- BaSn3Te4 (Cmcm): ML-r2SCAN+rVV10 effective mass of electrons 0.18 m0